Output of a DFT surrogate for known or invented materials (not calculations).

Within ML-r2SCAN+rVV10, non-crystalline Zn-Ge-O (cation ratio Zn:Ge = 83:17) (remark: a learned potential made the glass) is found to have a Young's modulus of 85 GPa.

triclinic Al2Si4O11 [P-1] was studied in ML-r2SCAN meta-GGA (remark: without LO-TO splitting), where its top optical phonon equals 1223 cm⁻¹.